Surrogate-model predictions

Task: estimate the ML-predicted r2SCAN+rVV10 result for Rh(110) [Fm-3m]/RuAl2(111) [Fddd] (remark: this method failed a lab check: work of separation).
Answer: work of separation 4.83 J m-2